ML-r2SCAN with HSE06's shift predicts that amorphous Mg74B18Nb8 oxynitride with 33% N (remark: a learned potential made the glass; this method failed a lab check) has an estimated Tauc optical gap of 3.7 eV.

ML-r2SCAN+rVV10 with HSE06 band edges gives IrAs3(110) (Im-3) on a Te3SeO8(001) (P-1) substrate a valence-band offset (IrAs3 minus Te3SeO8) of 3.1 eV.

ML-r2SCAN gives the (01-12) NaGeB3 surface (R-3m, #166) (from the bulk band edges) an ionization energy of 4.4 eV.

ML-r2SCAN+rVV10 with HSE06 band edges predicts that bromine on the selenium site in As2Se3 (P21/c, #14) (remark: further charges may be stable) has a (0/+) charge transition level above the VBM of 1.2 eV.

ML-HSE06 predicts that SrInH5 (Pna21, #33) has a ΔEf of -0.2 eV/atom.

ML-r2SCAN predicts that calcium in copper at 500 K has a grain boundary segregation free energy of -1.4 eV.

ML-r2SCAN+rVV10 gives Sn16Se7N16O (R-3m, #166) an electron effective mass of 0.21 m₀.

ML-r2SCAN predicts that CeSnSb2 (I-43m, #217) has a shear modulus of 30 GPa.

ML-r2SCAN predicts that Ni6Ru5Ga (Immm) has a free-carrier plasma frequency of 3.5 eV.

ML-r2SCAN+rVV10 gives the Sc(0001)–Nb2C(01−11) interface (remark: this method failed a lab check) a work of separation (WoS) of 3.6 J/m².

ML-r2SCAN+rVV10 gives P63mc GaN(10-10) on P21/c SrNb2O6(010), fit 4 (remark: this method failed a lab check) a work of interfacial separation of 1.4 J/m².

ML-r2SCAN with HSE06 band edges gives uranium on the actinium site in Ac6UO12 (R-3, #148) (growth conditions most conducive to defect formation) (remark: further charges may be stable) a midgap formation energy of -0.9 eV.